Estimated by a model fitted to DFT

With ML-HSE06, we obtain for lanthanum on the silicon site next to tellurium substituting for nitrogen in β-Si3N4 a binding energy (positive if they attract) (between neutral defects) of 4.93 eV.

Calculations on Ti on Al's site next to interstitial vanadium (V, which isn't a vacancy) in alpha-Al2O3 (space group R-3c) with surrogate HSE06 (remark: shallow levels aren't counted) yield a charge-state transition level (-1/-2) referenced to the VBM of 7.78 eV.

With surrogate r2SCAN, we obtain for interstitial Mo diffusion in CaF2 (space group Fm-3m) (fluorite-type, charge +2) a rate-limiting migration barrier of 2 eV.

With ML-predicted HSE06, we obtain for a single Mn interstitial in the first coordination shell of Fe substituting for Sn in litharge-type SnO (remark: shallow levels aren't counted) a +2/+1 level relative to the VBM of 0.38 eV.

Calculations on a complex of interstitial Cu and a vanadium-on-Si substitution in 4H-SiC (space group P6$_3$mc) with ML-estimated DFT-HSE06 (remark: shallow levels aren't counted) yield a charge-state transition level (-1/-2) referenced to the VBM of 3.13 eV.

Calculations on As on Hf's site next to Fe on Hf's site in HfZrO4 (space group Pc) (an ordered alloy) with surrogate HSE06 (remark: shallow levels aren't counted) yield a (0/-1) level measured from the valence band maximum of 3.1 eV.

Calculations on the nearest-neighbour pair of one W atom in place of a host Mo atom and the Be_Mo substitutional defect in molybdenite (MoS2) (space group P63/mmc) with ML-HSE06 (remark: shallow levels aren't counted) yield a E(-2/-3) − E_VBM of 1.09 eV.

With estimated r2SCAN, we obtain for interstitially diffusing C in charge state +2 in ZrO2 (monoclinic) a migration barrier of 1.36 eV.

With ML-estimated HSE06, we obtain for a single Zn atom replacing Si and Hf occupying one Si site side by side in sinoite (Si2N2O) (remark: shallow levels aren't counted) a depth of the -1/-2 level below the CBM of 4.38 eV.

Calculations on the first-neighbour pair formed by B occupying one Ga site and Cl at a site normally held by O in β-Ga2O3 (space group C2/m) with ML-predicted HSE06 yield a complex binding energy, B_Ga(+1) + Cl_O(+1) → B_Ga–Cl_O(+2) of 0.39 eV.

Calculations on the C_O-P_Hf complex in monoclinic HfO2 (space group P21/c) with ML-HSE06 (remark: shallow levels aren't counted) yield a position of the +3/-1 level above the VBM of 3 eV.

Calculations on interstitial H next to interstitial vanadium (V, which isn't a vacancy) in zinc-blende GaP (space group F-43m) with ML-HSE06 (remark: shallow levels aren't counted) yield a (+1/0) level relative to the valence band maximum of 0.94 eV.

Calculations on substitutional La on the Ga sublattice paired with Li substituting for Ga in wurtzite GaN with ML-estimated HSE06 yield a binding energy with pair and constituents neutral of 0.93 eV.

Calculations on interstitial Ni next to interstitial vanadium (V, which isn't a vacancy) in diamond cubic Si (space group Fd-3m) with estimated DFT-HSE06 (remark: shallow levels aren't counted) yield a transition level ε(+/0) measured from the VBM of 0.89 eV.

Calculations on the nearest-neighbour configuration of As on the Si sublattice and O on the Ge sublattice in SiGe, ordered as zinc blende (the real alloy is random) with surrogate HSE06 yield a binding energy of the complex formed via As_Si(+1) + O_Ge(-2) → As_Si–O_Ge(-1) of 1.66 eV.

Calculations on aluminum replacing a zinc atom next to a manganese interstitial in crystalline InGaZnO4, with Ga and Zn ordered in rows with ML-HSE06 yield a binding energy (positive if they attract) (Al_Zn(+1) + Mn_i(+1) → Al_Zn–Mn_i(+2)) of -0.38 eV.